Estimated by a model fitted to DFT

{"compound": "bixbyite indium(III) oxide", "system": "Cr–O complex (Cr_i–O_i)", "method": "ML-estimated hybrid DFT (HSE06)", "complex binding energy (n-type limit, EF = Ec, energy released on pairing) [eV]": 1.74}
{"compound": "zinc-blende Si0.5Ge0.5", "space_group": "F-43m", "system": "O–O complex (O_Si–O_i), an ordered alloy", "method": "estimated hybrid DFT (HSE06)", "complex binding energy (O_Si (q = -1) + O_i (q = 0) -> (O_Si–O_i) (q = -1), energy released on pairing) [eV]": 1.04}
{"compound": "zinc oxide", "system": "Ge–N complex (Ge_Zn–N_O)", "method": "ML-hybrid DFT (HSE06)", "complex binding energy (neutral pair from neutral constituents, energy released on pairing) [eV]": 2.82}
{"compound": "polar orthorhombic hafnia", "space_group": "Pca21", "system": "Te–Fe complex (Te_O–Fe_i)", "method": "ML-predicted hybrid DFT (HSE06)", "complex binding energy (Te_O (q = +4) + Fe_i (q = +4) -> (Te_O–Fe_i) (q = +8), energy released on pairing) [eV]": -2.09}